Rb2Pd2Cu4P5 (R3)
functional: ML-r2SCAN
B0: 66 GPa

amorphous Ge29As10Si8Se53
functional: ML-r²SCAN+rVV10
remark: a learned potential made the glass
Young's modulus of elasticity: 22.4 GPa

Al1 N1 O12 Si3 Ti3 (R3, rhombohedral), temperature: 300
functional: ML-r2SCAN
isotopically pure average lattice thermal conductivity at room temperature (r2SCAN, BTE): 9.1 W/m-K

InAs0.75P0.25/In0.8125Ga0.1875As0.625Sb0.375 on InP(001)
functional: ML-HSE06 + SOC
remark: this method failed a lab check
ΔEv (InAs0.75P0.25 relative to In0.8125Ga0.1875As0.625Sb0.375): -0.56 eV